Compound	Space group	Case	Functional	Remark	Result
KFeF₄	Pbcm, #57	-	ML-r²SCAN+U and HSE06	-	electronic part of the relative permittivity (εel) 2.2
Ba4Co	P-3m1	-	ML-vdW-DF3-opt2	-	heat of formation 0.1 eV atom⁻¹
AgAlSnSe4	I-4	Al vacancy	ML-HSE06	further charges may be stable	(+1/0) level relative to the valence band maximum 0.7 eV
alpha-Cr	-	dilute Ga dopant	ML-r2SCAN	-	ΔH_sol (elemental solute reference) -0.2 eV
CdNi₂Pt₅O₁₂	P4/m, #83	-	ML-r²SCAN+U	-	bulk elastic modulus 204 GPa
Fm-3m Rh(100) on C2/m BiSe2(100)	-	-	ML-r²SCAN+rVV10	this method failed a lab check	work of separation per unit area 3.1 J/m²
YNbB₃	P2₁/m, #11	-	ML-r2SCAN	-	estimated band gap Eg 0.0 eV
MnCrTiO₇	P3̄, #147	(0001) surface plane	ML-r²SCAN+U+rVV10	-	ionization energy 8.9 eV